Task: estimate the ML-DFT-r2SCAN result for trigonal ordered K0.5Na0.5AsWO6 (space group P312).
Answer: largest longitudinal e 0.12 C/m²

Q: What does ML-DFT-r2SCAN give for cubic VRuSb (space group F-43m)?
A: The largest longitudinal e is 2.79 C/m².

Q: What does ML-r²SCAN+rVV10 and r²SCAN give for triclinic ZnGaAlTe3S (space group P1)?
A: The largest longitudinal e is 0.15 C/m².

Q: What does ML-DFT-r2SCAN give for TaPtAl (space group F-43m)?
A: The largest longitudinal e is 0.36 C/m².

Task: estimate the ML-DFT-r2SCAN result for orthorhombic Fr2HfO3 (space group Cmc21).
Answer: largest longitudinal e 0.33 C/m²

Task: estimate the ML-DFT-r2SCAN result for GaFe(VO4)2 (space group C2).
Answer: largest longitudinal e 0.22 C/m²

Task: estimate the ML-DFT-r2SCAN result for trigonal ordered In0.25Sc0.75N (space group P3m1).
Answer: largest longitudinal e 1.76 C/m²

Task: estimate the ML-r²SCAN+rVV10 and r²SCAN result for monoclinic ordered MgTe0.5Se0.5 (space group Cm).
Answer: largest longitudinal e 0.26 C/m²

Q: What does ML-DFT-r2SCAN give for orthorhombic Na2PbO3 (space group Cmc21)?
A: The largest longitudinal e is 0.98 C/m².

Q: What does ML-DFT-r2SCAN give for KBaScPoO6 (space group P2)?
A: The largest longitudinal e is 0.36 C/m².

Task: estimate the ML-DFT-r2SCAN result for orthorhombic BaCa2WN4 (space group Pmn21).
Answer: largest longitudinal e 1.11 C/m²

Task: estimate the ML-DFT-r2SCAN result for Li2Lu3Cu3O8 (space group C2).
Answer: largest longitudinal e 0.59 C/m²

Task: estimate the ML-r²SCAN+U and HSE06 result for rhombohedral Bi2CuFeO6 (space group R3).
Answer: largest longitudinal e 3.54 C/m²

Q: What does ML-DFT-r2SCAN give for orthorhombic NiSn2O5 (space group Pmn21)?
A: The largest longitudinal e is 0.36 C/m².

Q: What does ML-DFT-r2SCAN give for orthorhombic NaCuSiO3(OH) (space group P212121)?
A: The largest longitudinal e is 0.05 C/m².

Q: What does ML-DFT-r2SCAN give for hexagonal Na6MgO4 (space group P63mc)?
A: The largest longitudinal e is 0.29 C/m².